About these data: all values are estimated by a machine-learned model of the named method and are neither calculated nor measured. Some random noise has been added.

The predicted binding energy (isolated defects minus complex) for neutral defects for the (V(Zn) + Sb(Zn)) complex in wurtzite ZnO, using surrogate HSE06 hybrid DFT, is about 3.79 eV.
Entry for a pair made of a hydrogen interstitial and a beryllium-on-zirconium substitution (H_i–Be_Zr) in HfZrO4 (HZO) (Pc, monoclinic, ordered alloy): surrogate HSE06 hybrid DFT Eb (neutral pair from neutral constituents, energy released on pairing) = 5.1 eV.
For a Ta-on-W substitution neighboring an As-on-Se substitution in 2H-tungsten diselenide (P6_3/mmc, #194), we find the surrogate HSE06 hybrid DFT complex binding energy (neutral pair from neutral constituents, positive if bound) to be 0.3 eV.
Turning to an interstitial lithium atom next to a substitutional arsenic impurity at the oxygen site in monoclinic zirconium(IV) oxide, the surrogate HSE06 hybrid DFT binding energy for neutral defects (positive = bound) amounts to 2.4 eV.
If you need the binding energy E_b (neutral pair from neutral constituents, positive means attraction) for an oxygen self-interstitial paired with hafnium at an interstitial site (Oᵢ–Hfᵢ) in zircon-type ZrSiO₄, surrogate HSE06 hybrid DFT gives 6.7 eV.
The short answer is that the surrogate HSE06 hybrid DFT E$_{b}$ (neutral pair from neutral constituents, isolated defects minus complex) for Mg on Zn's site next to interstitial Ti in ZnTe (F-43m) is 0.6 eV.
The surrogate HSE06 hybrid DFT value of the binding energy Eb (energy cost of separating the pair) for neutral pair from neutral constituents for F on O's site next to Te on O's site in hexagonal La2O3 (P-3m1) is 0.2 eV.
Surrogate HSE06 hybrid DFT predicts the Eb (isolated defects minus complex) for neutral pair from neutral constituents for Ti_{i}–H_{O} in monoclinic HfO2 to be 1.5 eV.
The surrogate HSE06 hybrid DFT value of the pairing energy (energy cost of separating the pair) for neutral pair from neutral constituents for Bi on the Sb site complexed with the O interstitial in gallium(III) antimonide is 0.0 eV.
In surrogate HSE06 hybrid DFT, the binding energy (positive if they attract) (between neutral defects) associated with P on S's site next to interstitial Zr in zinc-blende ZnS (F-43m) is 3.91 eV.
At the surrogate HSE06 hybrid DFT level, the association energy (energy released on pairing, with all species neutral) for Ru at a site normally held by W and one In atom in place of a host W atom in adjacent positions in the 1L tungsten diselenide lattice is about 0.7 eV.
For a defect pair of a nitrogen vacancy defect and palladium replacing silicon in β-Si3N4 (P6_3/m), surrogate HSE06 hybrid DFT gives the binding energy (positive if they attract) (between neutral defects) as about 6.5 eV.
[surrogate HSE06 hybrid DFT] The binding energy of the complex (energy released on pairing) for neutral defects for Pd on Al's site next to interstitial vanadium in α-Al2O3 (R-3c) is 3.57 eV.
Question: For Cd incorporated on the Si sublattice next to As incorporated on the O sublattice (Cd$_{Si}$–As$_{O}$) in zircon-type hafnium orthosilicate, what is the complex binding energy (neutral defects, energy released on pairing) in surrogate HSE06 hybrid DFT? Answer: 4.6 eV.
For a vanadium-for-Ca substitution adjacent to a Ba-for-Ca substitution in fluorite CaF2, surrogate HSE06 hybrid DFT gives the pair binding energy (positive means attraction) for neutral defects as 1.25 eV.
Entry for Sc on Sn's site next to interstitial Sc in rutile SnO2 (P42/mnm): surrogate HSE06 hybrid DFT E_bind for neutral pair from neutral constituents (energy cost of separating the pair) = 3.46 eV.
For an As–Ag defect pair (As_S–Agᵢ) in 2H-MoS₂, the surrogate HSE06 hybrid DFT binding energy of the complex (neutral pair from neutral constituents, energy released on pairing) is 1.4 eV.
